Estimated by a model fitted to DFT

Task: estimate the ML-r2SCAN+rVV10 result for BeSe(110) covered by FeNi3(100) (remark: this method failed a lab check: work of separation).
Answer: work of separation 1.78 J m-2

Q: What does ML-r2SCAN+rVV10 give for Rh2P(100) covered by TaN(10-11) [P-6m2]?
A: The work of separation is 5.29 J m-2.

Q: What does ML-r2SCAN+rVV10 give for LaMg(110) covered by TiB2(10-12)?
A: The work of separation is 3.06 J m-2.

Q: What does ML-r2SCAN+rVV10 give for AuSn4(010) covered by ScSb(100)?
A: The work of separation is 0.75 J m-2.

Q: What does ML-r2SCAN+rVV10 give for CuMnAs(001) covered by α-W(111)?
A: The work of separation is 4.29 J m-2.

Q: What does ML-r2SCAN+rVV10 give for Ca(001) on CaSnO3(001) (orthorhombic perovskite structure) (remark: this method failed a lab check: a work of adhesion's change between two substrates)?
A: The work of separation is 3.13 J m-2.

Task: estimate the ML-r2SCAN+rVV10 result for TlSe(211) covered by Ba2ZrO4(001).
Answer: work of separation 0.48 J m-2

Task: estimate the ML-r2SCAN+rVV10 result for P63/mmc Ti3AlC2(0001) on P4/nmm SrTiN2(001) (remark: this method failed a lab check: work of separation).
Answer: work of separation 1.23 J m-2

Q: What does ML-r2SCAN+rVV10 give for TiB(001) covered by Co2MnSn(100)?
A: The work of separation is 5.27 J m-2.

Task: estimate the ML-r2SCAN+rVV10 result for Fe(110) covered by Ag2F(10-10).
Answer: work of separation 2.13 J m-2

Task: estimate the ML-r2SCAN+rVV10 result for PtTe(0001) covered by Ag(110).
Answer: work of separation 1.16 J m-2

Q: What does ML-r2SCAN+rVV10 give for Pb(001) in contact with AlF3(11−20) (remark: this method failed a lab check: a work of adhesion's change between two substrates)?
A: The work of separation is 0.27 J m-2.

Task: estimate the ML-r2SCAN+rVV10 result for CoSi2(110) covered by YPt3(100).
Answer: work of separation 4.2 J m-2

Q: What does ML-r2SCAN+rVV10 give for TaTe2(20-1) covered by TiSi(001)?
A: The work of separation is 1.29 J m-2.

Task: estimate the ML-r2SCAN+rVV10 result for TaC(100) covered by TaNi2(112).
Answer: work of separation 4.27 J m-2

Task: estimate the ML-r2SCAN+rVV10 result for Ta2AlC(0001) covered by Nb3B2(100).
Answer: work of separation 5.22 J m-2

Task: estimate the ML-r2SCAN+rVV10 result for CoF2(100) covered by Cu(100) (remark: this method failed a lab check: work of separation).
Answer: work of separation 0.75 J m-2

Task: estimate the ML-r2SCAN+rVV10 result for rhombohedral Al2O3(01-12) covered by YB12(111) (remark: this method failed a lab check: work of separation).
Answer: work of separation 1.51 J m-2

Task: estimate the ML-r2SCAN+rVV10 result for AgMg(110) in contact with corundum-structured Al2O3(11−20) (remark: this method failed a lab check: a work of adhesion's change between two substrates).
Answer: work of separation 1.08 J m-2

Task: estimate the ML-r2SCAN+rVV10 result for SrTe(100) covered by NbB2(10-11) (remark: this method failed a lab check: work of separation).
Answer: work of separation 0.83 J m-2

Task: estimate the ML-r2SCAN+rVV10 result for ScB12(100) covered by ZrSi2(010).
Answer: work of separation 4.11 J m-2

Q: What does ML-r2SCAN+rVV10 give for P42/mnm Bi2MgO6(100) on R-3c AlF3(01-12)?
A: The work of separation is 1.75 J m-2.

Q: What does ML-r2SCAN+rVV10 give for P63/mcm Ti5Si3(10-10) on C2/c LiTa3O8(110) (remark: this method failed a lab check: work of separation)?
A: The work of separation is 2.62 J m-2.

Q: What does ML-r2SCAN+rVV10 give for InP(110) covered by SrY2O4(100)?
A: The work of separation is 0.54 J m-2.

Task: estimate the ML-r2SCAN+rVV10 result for NiSi(011) covered by LiPb(11-20).
Answer: work of separation 1.53 J m-2

Q: What does ML-r2SCAN+rVV10 give for TaB2(10-11) covered by Mg(10-11)?
A: The work of separation is 2.06 J m-2.

Q: What does ML-r2SCAN+rVV10 give for hexagonal CdS(11-20) covered by Nb5Se4(110) (remark: this method failed a lab check: work of separation)?
A: The work of separation is 0.66 J m-2.

Q: What does ML-r2SCAN+rVV10 give for LiPd(0001) covered by TiO(001)?
A: The work of separation is 2.61 J m-2.

Task: estimate the ML-r2SCAN+rVV10 result for ScPt(110) covered by TaTe4(110).
Answer: work of separation 1.4 J m-2

Q: What does ML-r2SCAN+rVV10 give for ZnCr2O4(111) covered by Cu3AsS4(110)?
A: The work of separation is 0.9 J m-2.

Task: estimate the ML-r2SCAN+rVV10 result for PbS(111) covered by FeNi(101) (remark: this method failed a lab check: work of separation).
Answer: work of separation 0.7 J m-2

Q: What does ML-r2SCAN+rVV10 give for Au(100) covered by TiSb2(110)?
A: The work of separation is 2.25 J m-2.